crystal & symmetry & case & theory & remark & result \\
\hline
SrY2PdO6 & P21/c & interstitial O & ML-HSE06 & further charges may be stable & (-/0) thermodynamic transition level above the valence band edge 1.9 eV \\
SiGe (Ge content 96.875%)/SiGe (Ge content 53.125%), (110) orientation, at the in-plane lattice constant of Si & - & - & ML-HSE06 with spin–orbit coupling & this method failed a lab check & VBO (Si$_{0.03125}$Ge$_{0.96875}$ − Si$_{0.46875}$Ge$_{0.53125}$) 0.5 eV \\
Gd2 Hf2 O7 & C2/m, No. 12 & - & ML-r2SCAN & - & electron effective mass 0.5 mₑ \\
Mg1 S3 Zn2 & Imm2, No. 44 & Sn-for-Mg substitution & ML-r²SCAN with HSE06 band edges & further charges may be stable & (0/+) thermodynamic transition level above the valence band edge 1.9 eV \\
H1 Lu1 O1 & P2$_{1}$, No. 4 & - & ML-HSE06 & - & estimated band gap 4.6 eV \\
Ca2 Mg1 O6 Te1 & Fm$\bar{3}$m, No. 225 & - & ML-r2SCAN & - & hole effective mass 1.8 mₑ \\
amorphous Ta62Cr38 oxide & - & - & ML-r²SCAN+rVV10 & a learned potential made the glass & formation energy per atom (E$_{form}$) -2.7 eV atom⁻¹ \\
Be5 O2 Te3 & I$\bar{4}$m2, No. 119 & Ru in an interstitial position, in the growth limit that most favours this defect & ML-r²SCAN with HSE06 band edges & further charges may be stable & formation energy for E$_{F}$ in the middle of the band gap 3.7 eV \\
Cu5 Hf1 Ti7 & Imm2, No. 44 & - & ML-r2SCAN & - & bulk modulus B 134 GPa \\
(201)-oriented Al1 Mn1 Rh2 surface & P4/mmm, No. 123 & - & ML-r2SCAN & - & electron work function 4.4 eV \\
Cr(110) contact to PdSe$_{2}$ monolayer & - & - & ML-r²SCAN+rVV10 with HSE06 band edges & this method failed a lab check & n-type SBH 1.1 eV \\
AlGaSb$_{2}$(110)–Ti$_{2}$AlN interface & - & - & ML-r²SCAN with HSE06 band edges & this method failed a lab check & n-type SBH 0.4 eV \\